BeCdSi2Sb4 (I-4) by ML-DFT (r2SCAN) → average phonon frequency 202 cm⁻¹
GeV4O4S4 (F-43m) by ML-DFT (r2SCAN) → average phonon frequency 316 cm⁻¹
Pt5Rh4Ru (P4/mmm) by ML-DFT (r2SCAN) → average phonon frequency 145 cm⁻¹
Zn2VO7P (Cm) by ML-DFT (r2SCAN) → average phonon frequency 429 cm⁻¹